Machine-learning estimates, not calculations

monoclinic HfO₂, pair made of a substitutional indium impurity at the hafnium site and a substitutional yttrium impurity at the hafnium site | estimated HSE06 hybrid DFT | binding energy (positive if they attract) (between neutral defects) 1.06 eV
baddeleyite (ZrO₂), pair made of a substitutional beryllium impurity at the zirconium site and a substitutional chlorine impurity at the oxygen site | estimated HSE06 hybrid DFT | binding energy (positive if they attract) (between neutral defects) 5.44 eV
quartz (SiO₂) (space group P3₂21, No. 154), pair made of interstitial lithium and interstitial vanadium | ML-predicted HSE06 hybrid DFT | binding energy (positive if they attract) (Fermi level at the valence band's top) -1.51 eV
zinc blende GaAs (space group F4̄3m, No. 216), pair made of interstitial beryllium and interstitial iron | estimated HSE06 hybrid DFT | binding energy (positive if they attract) (between neutral defects) 0.49 eV
3C-SiC (space group F-43m), B on C's site next to interstitial N | ML-predicted HSE06 hybrid DFT | binding energy (positive if they attract) (between neutral defects) 2.16 eV
diamond-cubic Ge (space group Fd-3m), Ca on Ge's site next to Te on Ge's site | ML-HSE06 hybrid DFT | binding energy (positive if they attract) (between neutral defects) 2.63 eV
theta-Al₂O₃ (space group C2/m, No. 12), pair made of a substitutional fluorine impurity at the oxygen site and a substitutional zinc impurity at the aluminum site | surrogate HSE06 hybrid DFT | binding energy (positive if they attract) (F_O(+1) + Zn_Al(-1) → F_O–Zn_Al(0)) 1.07 eV
beta-Ga2O3 (space group C2/m), vacancy of Ga next to interstitial Cr | surrogate HSE06 hybrid DFT | binding energy (positive if they attract) (v_Ga(-1) + Cr_i(+2) → v_Ga–Cr_i(+1)) 4.41 eV
diamond (C), pair made of substitutional boron and substitutional platinum | estimated HSE06 hybrid DFT | binding energy (positive if they attract) (B_C(-1) + Pt_C(+2) → B_C–Pt_C(+1)) 3.12 eV
wurtzite AlN (space group P63mc), Li on Al's site next to Mo on Al's site | ML-predicted HSE06 hybrid DFT | binding energy (positive if they attract) (Li_Al(-2) + Mo_Al(+1) → Li_Al–Mo_Al(-1)) 1.33 eV
CuAu-I ordered In₀.₅Ga₀.₅As, pair made of a substitutional zirconium impurity at the indium site and interstitial vanadium, atomically ordered alloy | estimated HSE06 hybrid DFT | binding energy (positive if they attract) (Zr_In(+1) + vanadium_i(+1) + 2 e⁻ → Zr_In–vanadium_i(0)) 0.08 eV
HfZrO4 (space group Pc), Ti on Hf's site next to W on Hf's site, an ordered alloy | surrogate HSE06 hybrid DFT | binding energy (positive if they attract) (between neutral defects) 0.11 eV